Estimated by a model fitted to DFT

compound	method	remark	work of separation W_sep [J/m2]
trigonal BaSb2O6 (11-20) on top of SnSe (010) (Cmcm)	surrogate r2SCAN+rVV10	-	0.59
hexagonal Co (0001) on top of tetragonal Ta2B (101)	surrogate r2SCAN+rVV10	-	4.28
K (110) in contact with TiAl-terminated Ti3AlN (001)	surrogate r2SCAN+rVV10	this method has passed no lab check, and failed one on pairs that react	0.8
cubic Ge (100) on top of tetragonal KGa3 (112)	surrogate r2SCAN+rVV10	-	1.64
rhombohedral Sr2NI (0001) on top of CaFe2O4-type SrY2O4 (100)	surrogate r2SCAN+rVV10	-	0.24
Mo (110) in contact with PdCoO2 (01−12)	surrogate r2SCAN+rVV10	this method has passed no lab check, and failed one on pairs that react	3.61
cubic MgAu (100) on top of fcc Ag (110)	surrogate r2SCAN+rVV10	-	2.11
fcc Al (100) on top of C15 YNi2 (111)	surrogate r2SCAN+rVV10	-	3.54